{"formula": "LuY₅N₆", "sg": "C2/m", "xc": "ML-r²SCAN", "elastic constant C13 [GPa]": 84}
{"formula": "V₂Pd₉Ta", "sg": "P4/mmm", "xc": "ML-r²SCAN", "elastic constant C13 [GPa]": 152}
{"formula": "LaAgGaAl2", "sg": "Imm2", "xc": "ML-r²SCAN", "elastic constant C13 [GPa]": 60}
{"formula": "Mn₂Pd₈S", "sg": "P4/mmm", "xc": "ML-r²SCAN", "elastic constant C13 [GPa]": 130}
{"formula": "SbSn₃", "sg": "Pmmn", "xc": "ML-r²SCAN", "elastic constant C13 [GPa]": 37}
{"formula": "Ga₄Mg", "sg": "C2/m", "xc": "ML-r²SCAN", "elastic constant C13 [GPa]": 41}
{"formula": "Ca₃CoRu₂O₉", "sg": "P3̄m1", "xc": "ML-r²SCAN+U", "elastic constant C13 [GPa]": 118}
{"formula": "Li₃Rh₂Ga₄", "sg": "P6̄2m", "xc": "ML-r²SCAN", "elastic constant C13 [GPa]": 63}
{"formula": "Nd₃Y₁₀NbBi₇", "sg": "R3m", "xc": "ML-r²SCAN", "elastic constant C13 [GPa]": 30}
{"formula": "LaRu₂GeSi", "sg": "I4mm", "xc": "ML-r²SCAN", "elastic constant C13 [GPa]": 78}
{"formula": "Y₄SiGe₂", "sg": "P4/mcc", "xc": "ML-r²SCAN", "elastic constant C13 [GPa]": 41}
{"formula": "yttrium oxide fluoride (YOF)", "sg": "P4/nmm", "xc": "ML-r²SCAN", "elastic constant C13 [GPa]": 82}